Learned estimates of DFT results for known or invented materials (not calculations):

ML-HSE06 predicts that AcHFCl (R3m) has a predicted minimum vertical band gap in the presence of SOC of 5.96 eV.
ML-HSE06 predicts that K2Li2SiTe4 (Fmm2) has a predicted minimum vertical band gap in the presence of SOC of 1.82 eV.
ML-HSE06 gives LiBeP (P6_3mc) a predicted minimum vertical band gap in the presence of SOC of 2.67 eV.
ML-HSE06 gives Ba2TlTe4 (P-1) a predicted minimum vertical band gap in the presence of SOC of 0.92 eV.
ML-r2SCAN predicts that Sr4In3GeRhO12 (P-1) has a predicted minimum vertical band gap in the presence of SOC of 1.18 eV.
ML-r2SCAN+rVV10 gives Ba2(CH2)I2 (C2/m) a predicted minimum vertical band gap in the presence of SOC of 3.41 eV.
ML-HSE06 gives RbBi2Br7 (P-1) a predicted minimum vertical band gap in the presence of SOC of 2.92 eV.
ML-GW (G0W0 from r2SCAN) predicts that Ho2SiGeTe6 (C2) (remark: 4f levels left out) has a predicted minimum vertical band gap in the presence of SOC of 1.73 eV.
ML-HSE06 gives Ca2ZnSbP (P21/m) a predicted minimum vertical band gap in the presence of SOC of 1.25 eV.
ML-r2SCAN+rVV10 gives Rb4Ga3Cu2Sb2As3 (Amm2) a predicted minimum vertical band gap in the presence of SOC of 0.53 eV.
ML-r2SCAN+rVV10 gives NaTlCuI3 (P2_1/m) a predicted minimum vertical band gap in the presence of SOC of 2.10 eV.
ML-r2SCAN+rVV10 predicts that Ba3MgUS6 (R-3c) has a predicted minimum vertical band gap in the presence of SOC of 0.74 eV.
ML-r2SCAN+rVV10 predicts that PbGe2Cl6 (P21/c) has a predicted minimum vertical band gap in the presence of SOC of 3.44 eV.
ML-HSE06 gives Ba5CoBi2 (Pnma) a predicted minimum vertical band gap in the presence of SOC of 0.74 eV.
ML-HSE06 gives Sr2Cd2Ga12Ge2O25 (P1) a predicted minimum vertical band gap in the presence of SOC of 3.10 eV.
ML-HSE06 gives AcNp4ScTlBiO16 (I-4) a predicted minimum vertical band gap in the presence of SOC of 2.35 eV.